1. TiN(001) in contact with Y<sub>2</sub>SiO<sub>5</sub>(−111): ML-r²SCAN+rVV10 with HSE06 band edges electron injection barrier 2.01 eV
2. Sn(100) in contact with ZnGa<sub>2</sub>O<sub>4</sub>(001): ML-r²SCAN+rVV10 with HSE06 band edges electron injection barrier 0.63 eV